HfCu0.0375Ag0.0125Se2: ML-estimated band gap = 1.16 eV

Correction: the ML-estimated modulus of compression of Mn0.1Fe0.9O is 140 GPa.

# ML-estimated ε_0 of YSbO4: 22

The ML-estimated band-gap energy shown by CsSr2ReN4 is 2.41 eV.

pretty sure the ML-estimated Debye temperature of CoPtSb is 232 K

As for TiCuSb, its ML-estimated total thermal conductivity is 25 W/(m K).

// Mn3V9As17: ML-estimated enthalpy of formation from the elements is -0.56 eV/atom

Zr2ScO? ML-estimated bulk modulus is 80 GPa.

The ML-estimated static dielectric constant of Nd1.5Y0.5O3 is 20.6 (room temperature).

The accepted ML-estimated fundamental gap of Nd2Pb1.8Sr0.2O7 is 2.51 eV.

For the model, CaH2Ge0.2S1.8 (space group P-3m1, No. 164) gets an ML-estimated transverse sound velocity of 1.91 km s⁻¹.

Importantly, the ML-estimated static dielectric constant of RbLi2Br3O9 is 7.6.